Estimated by a model fitted to DFT

aluminum(111)/calcium oxide (110) (rock salt type) by ML-r²SCAN+rVV10 (remark: this method failed a lab check: a work of adhesion's change between two substrates) -> work of separation 1.73 J/m2
V$_2$B$_3$(010)/barium zirconate (100) by ML-r²SCAN+rVV10 (remark: this method failed a lab check: work of separation) -> work of separation 3.9 J/m2
titanium nitride (100)/cobalt monosilicide (100) by ML-r²SCAN+rVV10 -> work of separation 2.76 J/m2
iridium(111)/RuAl$_2$(001) by ML-r²SCAN+rVV10 (remark: this method failed a lab check: work of separation) -> work of separation 5.1 J/m2